Machine-learning estimates, not calculations

## PdGe (111) (Pnma) with a MnSb (10$\bar{1}$0) (P6$_3$/mmc) overlayer
ML-predicted r2SCAN+rVV10 results
W$_{sep}$: 1.74 J/m²

## rock salt-type NaF (110) covered by La (111)
ML-predicted r2SCAN+rVV10 results
remark: this method failed a lab check: a work of adhesion's change between two substrates
W$_{sep}$: 0.79 J/m²

## Pm-3m MgAu(111) on I4/mmm OsAl2(001)
ML-predicted r2SCAN+rVV10 results
remark: this method failed a lab check: work of separation
W$_{sep}$: 2.51 J/m²

## MgSiN$_2$ (100) (Pna2$_1$) with a NiSi (011) (Pnma) overlayer
ML-predicted r2SCAN+rVV10 results
remark: this method failed a lab check: work of separation
W$_{sep}$: 2.8 J/m²